These calculated values have been blurred a little, so none is exact

Formula, Space group, System, Theory, Remark, Result
zinc-blende AlAs, -, beryllium replacing aluminum next to an aluminum vacancy defect, approximate hybrid DFT (HSE06), Be_Al–v_Al can rearrange into a lower defect, transition level (3-/4-) above E_v 2.08 eV
hexagonal La2O3, -, aluminum replacing lanthanum next to nitrogen replacing oxygen, approximate hybrid DFT (HSE06), Al_La–N_O(+5) may not be converged, transition level (5+/4+) above E_v 0.99 eV
monoclinic HfO2, "P2_1/c, #14", strontium replacing hafnium next to an interstitial hydrogen atom, approximate hybrid DFT (HSE06), the host may rearrange around Sr_Hf–H_i(+1), transition level (+/-) above E_v 1.15 eV
4H-SiC, -, magnesium replacing silicon next to a carbon vacancy defect, approximate hybrid DFT (HSE06), at or just beyond a band edge in HSE06, double donor level (2+/+) above E_v 0.06 eV
ZrHfO4, "Pc, #7", "aluminum replacing hafnium next to fluorine replacing oxygen, atomically ordered alloy", approximate hybrid DFT (HSE06), -, acceptor level (0/-) above E_v 4.86 eV
sinoite (Si2N2O), -, silicon vacancy defect, approximate hybrid DFT (HSE06), the host may rearrange around v_Si(-2); v_Si(-3) may not be converged; v_Si can rearrange into a lower defect, triple acceptor level (2-/3-) above E_v 4.2 eV
diamond cubic Si, Fd-3m, B on Si's site next to interstitial Fe, approximate hybrid DFT (HSE06), -, donor level (+/0) above E_v 0.43 eV
rutile SnO2, P42/mnm, Nb on Sn's site next to Zn on Sn's site, approximate hybrid DFT (HSE06), -, donor level (+/0) above E_v 0.4 eV
monoclinic Ga2O3, -, carbon replacing oxygen next to nitrogen replacing oxygen, approximate hybrid DFT (HSE06), C_O–N_O(+4) may not be converged; the host may rearrange around C_O–N_O(+4), transition level (4+/3+) above E_v 0.81 eV
wurtzite AlN, -, germanium replacing aluminum next to an interstitial hydrogen atom, approximate hybrid DFT (HSE06), -, transition level (2+/0) above E_v 2.64 eV
zinc-blende InP, "F-43m, #216", phosphorus vacancy defect, approximate hybrid DFT (HSE06), -, transition level (+/-) above E_v 0.8 eV
zinc-blende GaAs, "F-43m, #216", gallium on the arsenic site next to selenium replacing arsenic, approximate hybrid DFT (HSE06), -, acceptor level (0/-) above E_v 0.69 eV
cubic In2O3, -, hafnium replacing indium next to interstitial oxygen, approximate hybrid DFT (HSE06), -, double donor level (2+/+) above E_v 0.27 eV